At the ML-r2SCAN+rVV10 level, CaAg(001) deposited on Si(111), coincidence cell 3 (remark: this method failed a lab check) shows an ideal work of separation of 2.25 J/m^2.
At the ML-r2SCAN+rVV10 level, RbDyS2(11-20) deposited on Y2O3(110) (remark: this method failed a lab check) shows an ideal work of separation of 1.07 J/m^2.
At the ML-r2SCAN+rVV10 level, TiGe2(010) deposited on LiBr(100) (remark: this method failed a lab check) shows an ideal work of separation of 0.29 J/m^2.
According to ML-r2SCAN+rVV10, Cu2O(110) deposited on MgO(100) (remark: this method failed a lab check) has an ideal work of separation of 1.20 J/m^2.
According to ML-r2SCAN+rVV10, P31c Si3N4(10-10) on P63/mmc ScAl3C3(0001) (remark: this method failed a lab check) has an ideal work of separation of 3.22 J/m^2.
At the ML-r2SCAN+rVV10 level, Ti(10-10) deposited on BaSi2O5(100) (remark: this method failed a lab check) shows an ideal work of separation of 0.98 J/m^2.
At the ML-r2SCAN+rVV10 level, Fm-3m Pt(110) on P63/mmc BN(0001) (remark: this method failed a lab check) shows an ideal work of separation of 0.67 J/m^2.
According to ML-r2SCAN+rVV10, NbGe2(0001) deposited on SrTiO3(110) (remark: this method failed a lab check) has an ideal work of separation of 1.31 J/m^2.
At the ML-r2SCAN+rVV10 level, P4/nmm CaHI(001) on I4/mmm Ba2ZrS4(001) (remark: this method failed a lab check) shows an ideal work of separation of 0.28 J/m^2.
At the ML-r2SCAN+rVV10 level, MgB2(0001) deposited on BaCO3(001) (remark: this method failed a lab check) shows an ideal work of separation of 0.65 J/m^2.
According to ML-r2SCAN+rVV10, AlAs(110) deposited on PdF4(100) (remark: this method failed a lab check) has an ideal work of separation of 4.54 J/m^2.
According to ML-r2SCAN+rVV10, ZrSe3(001) deposited on rhombohedral BaTiO3(11-20) (remark: this method failed a lab check) has an ideal work of separation of 0.34 J/m^2.
According to ML-r2SCAN+rVV10, Pna21 ZnCl2(010) on I41/amd LuPO4(100) (remark: this method failed a lab check) has an ideal work of separation of 0.80 J/m^2.
According to ML-r2SCAN+rVV10, P6/mmm CoSn(10-10) on Fm-3m SrF2(111) (remark: this method failed a lab check) has an ideal work of separation of 0.49 J/m^2.
According to ML-r2SCAN+rVV10, C2/m BiSe2(100) on R-3m RbICl2(0001), fit 4 (remark: this method failed a lab check) has an ideal work of separation of 0.27 J/m^2.
According to ML-r2SCAN+rVV10, Xe(100) deposited on trigonal La2O3(0001) (remark: this method failed a lab check) has an ideal work of separation of 0.17 J/m^2.
According to ML-r2SCAN+rVV10, cubic C(100) deposited on Bi2MoO6(110) (remark: this method failed a lab check) has an ideal work of separation of 1.98 J/m^2.
According to ML-r2SCAN+rVV10, LaB6(111) deposited on c-BN(111)B (remark: this method failed a lab check) has an ideal work of separation of 2.04 J/m^2.
At the ML-r2SCAN+rVV10 level, RbO(001) deposited on Al(100) (remark: this method failed a lab check) shows an ideal work of separation of 0.40 J/m^2.
At the ML-r2SCAN+rVV10 level, I4/mmm Pt2Si(100) on R-3m Bi(0001) (remark: this method failed a lab check) shows an ideal work of separation of 1.24 J/m^2.
According to ML-r2SCAN+rVV10, F-43m BAs(110) on Pnna BiNbO4(100) (remark: this method failed a lab check) has an ideal work of separation of 1.47 J/m^2.
According to ML-r2SCAN+rVV10, Fd-3m ZrMo2(110) on Pnnm InS(100), fit 2 (remark: this method failed a lab check) has an ideal work of separation of 2.98 J/m^2.
At the ML-r2SCAN+rVV10 level, Ni3Ge(110) deposited on tetragonal PbTiO3(100) (remark: this method failed a lab check) shows an ideal work of separation of 2.14 J/m^2.
At the ML-r2SCAN+rVV10 level, InBi(102) deposited on BaO2(001) (remark: this method failed a lab check) shows an ideal work of separation of 0.44 J/m^2.